Approximate values from a learned model for known or invented materials (not first-principles results)

ML-r2SCAN run on ScCoC (P42/mmc), (110) surface finished: work function = 3.76 eV
ML-r2SCANh run on AgCoIO6 (C2) (remark: without LO-TO splitting) finished: highest zone-center phonon = 709 cm⁻¹
ML-r2SCAN run on CaGa2Cr2B (#123) finished: shear modulus = 73 GPa
ML-r2SCAN+rVV10 with HSE06 band edges run on Ca2Sn(100)/Ba2OTe(001) interface finished: valence offset (film less substrate) = 2.47 eV